Machine-learning estimates, not calculations

Formula  Theory  Remark  Work of separation [J m⁻²]
Re(0001) on Ta2O5(111) (B-type pentoxide structure)  ML-estimated r2SCAN+rVV10  this method failed a lab check: a work of adhesion's change between two substrates  1.4
delafossite CuCrO₂ (1-102)/zircon-type ZrSiO₄ (110)  ML-estimated r2SCAN+rVV10  -  1.1
cubic Nb₃Pt (100)/β-W (111)  ML-estimated r2SCAN+rVV10  -  5.3
hexagonal HfB₂ (10-11)/fluorite-type NiSi₂ (110)  ML-estimated r2SCAN+rVV10  -  2.8
rhombohedral LaCuO₃ (11-20)/perovskite GdScO₃ (100)  ML-estimated r2SCAN+rVV10  this method failed a lab check: work of separation  3.2
rutile IrO₂ (110)/marcasite-type NiSb₂ (101)  ML-estimated r2SCAN+rVV10  -  1.9
orthorhombic V₆Si₅ (110)/CsCl-type YbPd (111)  ML-estimated r2SCAN+rVV10  -  3.5
cubic AcH₂ (111)/hexagonal Y₅Ge₃ (0001)  ML-estimated r2SCAN+rVV10  -  1.5
tetragonal MoO₂ (101)/cubic AlP (110)  ML-estimated r2SCAN+rVV10  this method failed a lab check: work of separation  1.3
Ce (111)–C-terminated WC (0001) (tungsten carbide type) interface  ML-estimated r2SCAN+rVV10  this method has passed no lab check, and failed one on pairs that react  6.2
Fd-3m TiW(111) [bcc (111)] on P63mc Ru7B3(0001)  ML-estimated r2SCAN+rVV10  -  6.3
Co(0001) on Ta2O5(110) (B-type pentoxide structure)  ML-estimated r2SCAN+rVV10  this method failed a lab check: a work of adhesion's change between two substrates  1.2
fcc Rh (100)/tetragonal BiOI (001)  ML-estimated r2SCAN+rVV10  this method failed a lab check: work of separation  1
cubic Laves phase HfMo₂ (100)/hexagonal Hf₅Si₃ (10-10)  ML-estimated r2SCAN+rVV10  -  4.4
NaCl-type TbTe (100)/tetragonal YSi₂ (001)  ML-estimated r2SCAN+rVV10  -  1
Fd-3m MgCu2(100) on P-31c Ti6O(10-10)  ML-estimated r2SCAN+rVV10  -  3.7
trigonal ZrS₂ (0001)/cubic BaS (100)  ML-estimated r2SCAN+rVV10  -  0.4
C15 NdMg₂ (111)/cubic CoGa (111)  ML-estimated r2SCAN+rVV10  -  3.4
hexagonal VP (10-10)/trigonal CaMg₂N₂ (10-11)  ML-estimated r2SCAN+rVV10  this method failed a lab check: work of separation  0.8
Pnma TiSi(210) on Im-3m Mo(100)  ML-estimated r2SCAN+rVV10  -  4.1
L12 VIr₃ (110)/orthorhombic YGe (001)  ML-estimated r2SCAN+rVV10  -  3.8
hexagonal Mg (10-11)/rhombohedral Ba₃As₂O₈ (01-12)  ML-estimated r2SCAN+rVV10  this method failed a lab check: work of separation  0.9
Cmcm FeAl6(001) on Pnnm FeAs2(010)  ML-estimated r2SCAN+rVV10  this method failed a lab check: work of separation  2.1
trigonal Ni₂In₃ (0001)/rhombohedral YI₃ (0001)  ML-estimated r2SCAN+rVV10  this method failed a lab check: work of separation  0.3